These calculated values have been blurred a little, so none is exact

Calculations on a complex of Mg on the Hf site and Ti on the Hf site ($\mathrm{Mg_{Hf}}$–$\mathrm{Ti_{Hf}}$) in baddeleyite-type HfO$_{2}$ with approximate HSE06 hybrid DFT yield a (3−/2−) charge transition level above the VBM of 4.05 eV.